Machine-learning estimates, not calculations

Q: What does ML-HSE06 hybrid DFT give for P on Al's site next to Si on O's site in theta-Al2O3 (C2/m)?
A: The binding energy (positive if they attract) (between neutral defects) is 3.97 eV.

Q: What does ML-estimated r2SCAN meta-GGA give for interstitial germanium (Geᵢ) diffusion in monoclinic zirconium(IV) oxide (P2₁/c) (q=+2)?
A: The migration barrier is 2.9 eV.

Task: estimate the ML-predicted HSE06 hybrid DFT result for a fluorine–beryllium defect pair (F_O–Beᵢ) in monoclinic hafnium(IV) oxide.
Answer: binding energy (positive if they attract) (F_O(+1) + Be_i(0) → F_O–Be_i(+1)) 0.14 eV

Task: estimate the ML-predicted HSE06 hybrid DFT result for Ag on Ge's site next to Al on Ge's site in diamond-cubic Ge (Fd-3m).
Answer: binding energy (positive if they attract) (Ag_Ge(0) + Al_Ge(-1) + h⁺ → Ag_Ge–Al_Ge(0)) 0.6 eV

Q: What does estimated HSE06 hybrid DFT give for a boron–chlorine defect pair (B_Ga–Cl_N) in wurtzite gallium mononitride (P6₃mc)?
A: The binding energy (positive if they attract) (Fermi level at mid-gap) is 1.06 eV.

Q: What does estimated HSE06 hybrid DFT give for an antimony–yttrium defect pair (Sb_Sn–Y_Sn) in tetragonal rutile tin(IV) oxide?
A: The binding energy (positive if they attract) (Sb_Sn(+1) + Y_Sn(0) → Sb_Sn–Y_Sn(+1)) is 0.27 eV.

Q: What does estimated HSE06 hybrid DFT give for a silver–vacancy defect pair (Ag_Zn–V_Zn) in wurtzite zinc monoxide?
A: The binding energy (positive if they attract) (Fermi level at the valence band's top) is 0.58 eV.

Q: What does surrogate r2SCAN meta-GGA give for Zn migration by the vacancy mechanism in SiC (F-43m) (3C, on Si's site, paired with a vacancy of Si, charge +2)?
A: The migration barrier is 4.67 eV.

Q: What does estimated HSE06 hybrid DFT give for an indium–silicon defect pair (In_Ga–Si_O) in beta-gallium sesquioxide?
A: The binding energy (positive if they attract) (In_Ga(0) + Si_O(+4) → In_Ga–Si_O(+4)) is -0.02 eV.

Q: What does estimated r2SCAN meta-GGA give for vacancy-mediated hafnium diffusion on the cadmium sublattice in zinc-blende cadmium(II) telluride (F4̄3m) (q=0)?
A: The migration barrier is 1.38 eV.

Task: estimate the ML-predicted HSE06 hybrid DFT result for Ge on Al's site next to Na on Al's site in wurtzite AlN (P63mc).
Answer: binding energy (positive if they attract) (Fermi level at mid-gap) 1.15 eV

Q: What does surrogate HSE06 hybrid DFT give for a zirconium–beryllium defect pair (Zr_Si–Beᵢ) in α-quartz silicon(IV) oxide?
A: The binding energy (positive if they attract) (Zr_Si(0) + Be_i(+1) → Zr_Si–Be_i(+1)) is 1.15 eV.

Q: What does ML-estimated HSE06 hybrid DFT give for a phosphorus–vacancy defect pair (P_In–V_In) in CuAu-type In₀.₅Ga₀.₅As (alloy in an ordered configuration)?
A: The binding energy (positive if they attract) (P_In(+2) + v_In(-1) → P_In–v_In(+1)) is 0.87 eV.

Q: What does ML-estimated HSE06 hybrid DFT give for an indium–yttrium defect pair (In_Zn–Y_Zn) in zinc-blende ZnSe (F4̄3m)?
A: The binding energy (positive if they attract) (Fermi level at the valence band's top) is -0.29 eV.

Q: What does ML-estimated HSE06 hybrid DFT give for S on C's site next to interstitial Cr in C (Fd-3m)?
A: The binding energy (positive if they attract) (between neutral defects) is 3.41 eV.

Q: What does estimated r2SCAN meta-GGA give for Ba migration by the interstitial mechanism in InP (F-43m) (zinc-blende, charge +2)?
A: The migration barrier is 1.4 eV.

Task: estimate the surrogate HSE06 hybrid DFT result for Al on Hf's site next to Mg on Si's site in HfSiO4 (I41/amd) (remark: shallow levels aren't counted).
Answer: transition level above valence band (0/-1) 1.14 eV

Task: estimate the ML-estimated HSE06 hybrid DFT result for Be on In's site next to Ge on In's site in bixbyite In2O3 (Ia-3) (remark: shallow levels aren't counted).
Answer: transition level above valence band (+1/0) 0.96 eV

Q: What does ML-HSE06 hybrid DFT give for S on O's site next to Si on Hf's site in HfZrO4 (Pc) (an ordered alloy) (remark: shallow levels aren't counted)?
A: The transition level above valence band (0/-1) is 5.5 eV.

Task: estimate the ML-HSE06 hybrid DFT result for a scandium–zinc defect pair (Sc_Ti–Zn_Ti) in rutile (titanium(IV) oxide) (remark: shallow levels aren't counted).
Answer: transition level below conduction band (0/-1) 2.89 eV

Task: estimate the ML-r2SCAN meta-GGA result for interstitial aluminum (Alᵢ) diffusion in zinc-blende gallium monoarsenide (F4̄3m) (q=-1).
Answer: migration barrier 1.12 eV

Task: estimate the ML-predicted r2SCAN meta-GGA result for interstitial hafnium (Hfᵢ) diffusion in zinc-blende boron monoarsenide (F4̄3m) (q=+4).
Answer: migration barrier 2.9 eV

Q: What does surrogate HSE06 hybrid DFT give for a phosphorus–vacancy defect pair (P_O–V_Y) in cubic yttrium sesquioxide?
A: The binding energy (positive if they attract) (between neutral defects) is 6.68 eV.

Q: What does ML-predicted r2SCAN meta-GGA give for Sn migration by the interstitial mechanism in CaF2 (Fm-3m) (fluorite-type, charge +2)?
A: The migration barrier is 1.84 eV.